Machine-learning estimates, not calculations

tetragonal MgH₂ (110)/orthorhombic TlI (010); surrogate r²SCAN+rVV10; work of separation: 0.33 J/m²
tetragonal SrZnF₄ (112)/cubic Si (111); surrogate r²SCAN+rVV10; work of separation: 1.62 J/m²
Pb (001)/zinc blende-type BN (110) interface; surrogate r²SCAN+rVV10 (remark: this method failed its lab check); work of separation: 0.59 J/m²
Fm-3m Cu(100) on I4/mmm Pt2Si(100); surrogate r²SCAN+rVV10; work of separation: 3.13 J/m²
cubic FeRh (110)/tetragonal TaMoN (001); surrogate r²SCAN+rVV10; work of separation: 2.2 J/m²
hexagonal NbAu₂ (112̄0)/cubic TaC (100); surrogate r²SCAN+rVV10; work of separation: 2.66 J/m²
cubic PaN (100)/cubic GaP (100); surrogate r²SCAN+rVV10 (remark: this method failed a lab check: work of separation); work of separation: 1.94 J/m²
orthorhombic CoGe₂ (110)/monoclinic Ba₂TiO₄ (001); surrogate r²SCAN+rVV10 (remark: this method failed a lab check: work of separation); work of separation: 0.92 J/m²
cubic LaH₂ (110)/tetragonal YSi₂ (103); surrogate r²SCAN+rVV10; work of separation: 1.32 J/m²
Fm-3m Au(111) on P43212 SiO2(001); surrogate r²SCAN+rVV10 (remark: this method failed a lab check: work of separation); work of separation: 1.28 J/m²
hexagonal ScB₂ (112̄0)/hexagonal PtSn (101̄0); surrogate r²SCAN+rVV10; work of separation: 2.79 J/m²
cubic ThRh₃ (111)/cubic BaSnO₃ (100); surrogate r²SCAN+rVV10 (remark: this method failed a lab check: work of separation); work of separation: 2.3 J/m²